Surrogate-model predictions

estimated r2SCAN+rVV10 gives a P-3m1 SrMg2N2(0001)/P63/mmc Sc2O2S(0001) junction a W_sep of 1.75 J/m^2.

estimated r2SCAN+rVV10 predicts that an I4/mmm K2HgO2(001)/P4/nmm ThOSe(001) junction has a W_sep of 0.31 J/m^2.

estimated r2SCAN+rVV10 predicts that a R-3m B(01-12)/Cmc21 Si2N2O(110) junction has a W_sep of 3.29 J/m^2.

estimated r2SCAN+rVV10 gives a P63/mmc Nb2AlC(0001)/P-3m1 Ta2C(01-11) junction a W_sep of 5.06 J/m^2.

estimated r2SCAN+rVV10 gives I4/mcm Co2B(110) on F-43m ScPtSb(110) (remark: this method failed a lab check: work of separation) a W_sep of 3.16 J/m^2.

estimated r2SCAN+rVV10 gives a Pbcn Mo2C(010)/Pm-3m LaZn(110) junction a W_sep of 3.41 J/m^2.

estimated r2SCAN+rVV10 predicts that a Pm-3m CuAu3(110)/P-3m1 PtSe2(0001) junction has a W_sep of 1.1 J/m^2.

estimated r2SCAN+rVV10 predicts that a Fm-3m TbAs(100)/P6/mmm ThNi2(10-11) junction has a W_sep of 2.01 J/m^2.

estimated r2SCAN+rVV10 predicts that a Fm-3m CaF2(110)/Cmcm DyCl3(010) junction has a W_sep of 0.24 J/m^2.

estimated r2SCAN+rVV10 predicts that a P63/mmc Cd(10-10)/Pnma GeSe(100) junction (remark: this method failed a lab check: work of separation) has a W_sep of 0.59 J/m^2.

estimated r2SCAN+rVV10 gives a Fm-3m ScSe(100)/Fm-3m ScSb(100) junction a W_sep of 0.58 J/m^2.

estimated r2SCAN+rVV10 predicts that an I4/mcm CuAl2(101)/Pnma TiSi(210) junction has a W_sep of 2.49 J/m^2.